Machine-learning estimates for possibly hypothetical materials (not calculations)

Calculations on F on Te's site in In2SiTe4 (I-4) with ML-HSE06 (remark: further charges may be stable) yield a transition level above valence band (+1/0) of 0.74 eV. Calculations on the point defect Tb_Li in Li3PO4 (Pmn21, #31) with ML-r²SCAN with HSE06 band edges (remark: further charges may be stable; 4f levels left out) yield a transition level above valence band (+1/0) of 5.66 eV. Calculations on Bi on Se's site in BiSbSe3 (P21/c) with ML-HSE06 (remark: further charges may be stable) yield a transition level above valence band (+1/0) of 0.64 eV. With ML-DD-RSH-CAM, we obtain for P vacancy in InP (F-43m) (remark: further charges may be stable) a transition level above valence band (+1/0) of 1.14 eV. With ML-r²SCAN with HSE06 band edges, we obtain for the point defect Ba_K in UK2O4 (I4/mmm, #139) (remark: further charges may be stable) a transition level above valence band (+1/0) of 2.93 eV. With ML-r²SCAN with HSE06 band edges, we obtain for the point defect Ge_i in Ge3N4 (P63/m, #176) (remark: further charges may be stable) a transition level above valence band (+1/0) of 3.49 eV. Calculations on the point defect S_Al in MoAlS3 (R-3, #148) with ML-HSE06 (remark: further charges may be stable) yield a transition level above valence band (+1/0) of 0.48 eV. Calculations on the point defect Mn_Be in Sn2BeMgP4 (I-4, #82) with ML-HSE06 (remark: further charges may be stable) yield a transition level above valence band (+1/0) of 0.03 eV. With ML-r²SCAN+rVV10 with HSE06 band edges, we obtain for the point defect v_Pb in PbCuLa3Se7 (P63, #173) (remark: further charges may be stable) a transition level above valence band (+1/0) of 0.44 eV. With ML-r²SCAN with HSE06 band edges, we obtain for the point defect v_Cs in BiCs4Sb3 (P21, #4) (remark: further charges may be stable) a transition level above valence band (+1/0) of 0.16 eV. With ML-r²SCAN with HSE06 band edges, we obtain for S vacancy in ErBiS3 (Pnma) (remark: further charges may be stable; 4f levels left out) a transition level above valence band (+1/0) of 1.61 eV. With ML-r²SCAN with HSE06 band edges, we obtain for the point defect Tm_i in TmOF (R-3m, #166) (remark: further charges may be stable; 4f levels left out) a transition level above valence band (+1/0) of 5.83 eV. With ML-r²SCAN with HSE06 band edges, we obtain for the point defect B_Ge in Si2Ge (Cmmm, #65) (remark: further charges may be stable) a transition level above valence band (+1/0) of 0.01 eV. Calculations on the point defect Sc_Mg in ordered Cd0.5Mg0.5S (P-4m2, #115) with ML-r²SCAN+rVV10 with HSE06 band edges (remark: further charges may be stable) yield a transition level above valence band (+1/0) of 3.03 eV. With ML-DD-RSH-CAM, we obtain for the point defect H_i in BaS2C2N2 (C2/c, #15) (remark: further charges may be stable) a transition level above valence band (+1/0) of 3.40 eV. Calculations on Sc on O's site in Ca6HfO8 (Fm-3m) with ML-r²SCAN with HSE06 band edges (remark: further charges may be stable) yield a transition level above valence band (+1/0) of 4.23 eV.